Estimated by a model fitted to DFT

## MoP (0001) [P-6m2]/ScPt (111) [Pm-3m] stack
ML-estimated r2SCAN+rVV10 results
W_sep: 3.5 J/m^2

## SrCuAs (0001) [P63/mmc]/CaAgP (10-10) [P-62m] stack
ML-estimated r2SCAN+rVV10 results
W_sep: 1.79 J/m^2

## Hf2Si (001) [I4/mcm]/LaBi (100) [Fm-3m] stack
ML-estimated r2SCAN+rVV10 results
W_sep: 2.16 J/m^2

## P63/mmc Ti(10-11) on Pm-3m LaB6(111)
ML-estimated r2SCAN+rVV10 results
W_sep: 3.9 J/m^2

## Ga2AsP (112) [P-4m2] [zincblende (110)]/HfSiO4 (101) [I41/amd] stack
ML-estimated r2SCAN+rVV10 results
W_sep: 0.64 J/m^2

## PrHg (100) [Pm-3m]/RbNdSe2 (10-14) [R-3m] stack
ML-estimated r2SCAN+rVV10 results
remark: this method failed a lab check: work of separation
W_sep: 1.12 J/m^2

## PbTiO3 (100) [P4mm]/Au2O3 (110) [Fdd2] stack
ML-estimated r2SCAN+rVV10 results
W_sep: 2.1 J/m^2

## Cs2S (100) [Pnma]/BN (100) [F-43m] stack
ML-estimated r2SCAN+rVV10 results
W_sep: 1.06 J/m^2